Estimates, from a fitted model

Table. ML-estimated band gap energy [electron volts].
Sr2Co2Se0.8S1.2O3 (space group I4/mmm) = 1.3
LiTbSe2 = 2.6
Zn2AgInSe4 (space group I-42m) = 1.4
Ba0.9Sr0.1Al4Se7 = 3.4
BaLiSbO3 = 3.4
SnSrS2 = 2.0
Dy0.4Y0.6VO4 (space group I41/amd) = 3.6
CsPr2IrO6 = 0.44
Cs2LiScBr6 = 4.6
CaNi2N2 = 0.73
K2SeF6 = 4.8
Sr3F3BiSe3 (space group C2/m) = 1.4
CsPb2Cl1.2Br3.8 = 3.8
Li2EuGe0.2Sn0.8S4 = 2.3
Al4GeTe7 = 1.6
Rb3Sc2NbWO10 = 3.4